Estimates from a network trained on simulations for materials that may not exist.

formula & theory & remark & Schottky barrier to the conduction band [eV] \\
\hline
PtAl (100) on BeF₂ (101̄0) & ML-r2SCAN+rVV10 with HSE06 band edges & this method failed a lab check & 3.75 \\